# Output of a DFT surrogate for materials that may not exist (not calculations)

Formula, Symmetry, Theory, Electron effective mass m* [m_e]
Ag2(NO3)F, Pnma, ML-r2SCAN, 1.20
orthorhombic Cd1 K1 Sc1 Te3, Cmcm, ML-r2SCAN+rVV10, 0.93